Properties predicted by machine learning

1. NbGaTl4 in Immm: ML-r2SCAN imaginary part of the dielectric function at 633 nm 27.7
2. Li$_{5}$ZnSb in P4/mmm, no. 123: ML-r2SCAN imaginary part of the dielectric function at 633 nm 6.5
3. Tm$_{3}$Lu$_{7}$Ga$_{3}$Fe$_{27}$ in P2/m, no. 10: ML-r2SCAN imaginary part of the dielectric function at 633 nm 20.9
4. HfNb$_{2}$Al$_{18}$TcW$_{3}$ in P6$_{3}$/mmc, no. 194: ML-r2SCAN imaginary part of the dielectric function at 633 nm 24.2
5. MgCuAg5 in P4/mmm: ML-r2SCAN imaginary part of the dielectric function at 633 nm 2.0
6. La$_{3}$FeN in Pnma, no. 62: ML-r2SCAN imaginary part of the dielectric function at 633 nm 17.2
7. TaPt$_{7}$ in I4/mmm, no. 139: ML-r2SCAN imaginary part of the dielectric function at 633 nm 31.7
8. Sr$_{2}$Bi$_{7}$Te$_{7}$PtRh$_{22}$ in Amm2, no. 38: ML-r2SCAN imaginary part of the dielectric function at 633 nm 22.4
9. TiCo$_{2}$Al$_{5}$ in I4/mmm, no. 139: ML-r2SCAN imaginary part of the dielectric function at 633 nm 21.7
10. V$_{2}$IrGa in P4/mmm, no. 123: ML-r2SCAN imaginary part of the dielectric function at 633 nm 28.4
11. LiSc8S4 in I4/m: ML-r2SCAN imaginary part of the dielectric function at 633 nm 12.7
12. LaYbAl$_{5}$GePt in P4/mmm, no. 123: ML-r2SCAN imaginary part of the dielectric function at 633 nm 18.8
13. orthorhombic Nb₃AuN in Cmcm: ML-r2SCAN imaginary part of the dielectric function at 633 nm 26.6
14. NbVFe$_{4}$ in F$\bar{4}$3m, no. 216: ML-r2SCAN imaginary part of the dielectric function at 633 nm 31.2
15. FeRh4PtGa2 in P4/mmm: ML-r2SCAN imaginary part of the dielectric function at 633 nm 32.0
16. NiRuTa$_{11}$ in C2/m, no. 12: ML-r2SCAN imaginary part of the dielectric function at 633 nm 25.9
17. Sr$_{2}$InSbP in P2$_{1}$/m, no. 11: ML-r2SCAN+rVV10 imaginary part of the dielectric function at 633 nm 7.1
18. Sc$_{2}$Rh$_{6}$As$_{3}$ in Pmmn, no. 59: ML-r2SCAN imaginary part of the dielectric function at 633 nm 24.0
19. Zr2TiC3 in P-3m1: ML-r2SCAN imaginary part of the dielectric function at 633 nm 15.1
20. La8PtAg2 in C2/m: ML-r2SCAN imaginary part of the dielectric function at 633 nm 21.5
21. Mg3Zr12In2Ga3Sn3 in Cmmm: ML-r2SCAN imaginary part of the dielectric function at 633 nm 19.3
22. Ag7ICl9 in I41/amd: ML-r2SCAN+rVV10 imaginary part of the dielectric function at 633 nm 1.0
23. Ni$_{5}$AsP in P$\bar{3}$m1, no. 164: ML-r2SCAN+rVV10 imaginary part of the dielectric function at 633 nm 17.5
24. Ca$_{3}$Al$_{6}$Ga$_{6}$NiBi in R$\bar{3}$m, no. 166: ML-r2SCAN imaginary part of the dielectric function at 633 nm 27.9
25. Ho$_{2}$Zn$_{17}$ in I222, no. 23: ML-r2SCAN imaginary part of the dielectric function at 633 nm 31.2
26. Sn2AuSb in Pm: ML-r2SCAN imaginary part of the dielectric function at 633 nm 26.2
27. Nb4Ga2CN in P-3m1: ML-r2SCAN imaginary part of the dielectric function at 633 nm 22.2
28. MgTaGaIn in P4mm, no. 99: ML-r2SCAN imaginary part of the dielectric function at 633 nm 23.1
29. Ba$_{2}$Sc$_{4}$InSi$_{5}$Pt$_{6}$ in Amm2, no. 38: ML-r2SCAN imaginary part of the dielectric function at 633 nm 18.3
30. Ag$_{9}$Mg$_{2}$Sn in Immm, no. 71: ML-r2SCAN imaginary part of the dielectric function at 633 nm 8.4
31. Ru$_{2}$HfNi in Fm$\bar{3}$m, no. 225: ML-r2SCAN imaginary part of the dielectric function at 633 nm 23.0
32. ScHf$_{3}$Co$_{4}$ in R$\bar{3}$m, no. 166: ML-r2SCAN imaginary part of the dielectric function at 633 nm 14.1